Task: estimate the ML-r2SCAN+rVV10 result for Bi₄Pb₃Ca₂ (space group I4/mmm).
Answer: plasma energy 4.50 eV